Estimates from a network trained on simulations for possibly hypothetical materials (not calculations)

Compound, Space group, Theory, Theoretical density [g cm⁻³]
Cu2CsF5, P21/c, ML-DFT-r2SCAN, 4.91
Re4Te3, Cccm, ML-r²SCAN+rVV10, 11.5